Estimates from a network trained on simulations for known or invented materials (not first-principles results).

With ML-hybrid DFT (HSE06), we obtain for AlSr2SbO6 in Fm-3m, #225 a clamped-ion dielectric permittivity ε(∞) of 3.56.
Calculations on TaScO4 in P-1, #2 with ML-DFT (r2SCAN) yield an electronic part of the relative permittivity at the r²SCAN level of 4.72.
Calculations on Ti3Zn2O8 in Pc, #7 with ML-hybrid DFT (HSE06) yield a clamped-ion dielectric permittivity ε(∞) of 4.87.
With ML-DFT (r2SCAN), we obtain for ordered Sc0.25Al0.75N in P4/nmm, #129 an electronic part of the relative permittivity at the r²SCAN level of 5.21.
With ML-hybrid DFT (HSE06), we obtain for ZnMgSe2 in Pmn21 a clamped-ion dielectric permittivity ε(∞) of 5.05.
Calculations on PbBaSe2 in Pmm2, #25 with ML-r²SCAN and r²SCAN+rVV10 yield a clamped-ion dielectric permittivity ε(∞) of 8.7.
Calculations on AlPt2Hf2Sb in I-42d, #122 with ML-HSEsol yield a clamped-ion dielectric permittivity ε(∞) of 14.5.
With ML-hybrid DFT (HSE06), we obtain for CoNi2TeO6 in R3, #146 a clamped-ion dielectric permittivity ε(∞) of 4.35.
With ML-hybrid DFT (HSE06), we obtain for Cd3CaS4 in P21, #4 a clamped-ion dielectric permittivity ε(∞) of 4.58.
With ML-hybrid DFT (HSE06), we obtain for Sn2Gd2O7 in P-1, #2 a clamped-ion dielectric permittivity ε(∞) of 3.84.
With ML-hybrid DFT (HSE06), we obtain for TiY2Li3S6 in C2/m, #12 a clamped-ion dielectric permittivity ε(∞) of 5.49.
Calculations on Sr2CrNiF11 in Pmn21 with ML-hybrid DFT (HSE06) yield a clamped-ion dielectric permittivity ε(∞) of 2.59.
Calculations on LiZr2V3O12 in R-3c, #167 with ML-hybrid DFT (HSE06) yield a clamped-ion dielectric permittivity ε(∞) of 3.65.
With ML-r²SCANh, we obtain for GaTe in C2/m a clamped-ion dielectric permittivity ε(∞) of 8.02.
With ML-hybrid DFT (HSE06), we obtain for HfBi12O20 in I23, #197 a clamped-ion dielectric permittivity ε(∞) of 5.37.
With ML-HSE06, on the structure from r²SCAN+U, we obtain for ordered inverse spinel TiZn2O4 a clamped-ion dielectric permittivity ε(∞) of 4.41.